Machine-learning estimates, not calculations

ML-estimated HSE06 gives C on O's site next to Li on Zr's site in HfZrO4 (Pc) (an ordered alloy) (remark: shallow levels aren't counted) a transition level above valence band (+3/+1) of 2.81 eV.
estimated HSE06 predicts that a pair made of an O vacancy and Li replacing Al in sapphire (Al2O3) (remark: shallow levels aren't counted) has a transition level above valence band (+2/+1) of 0.57 eV.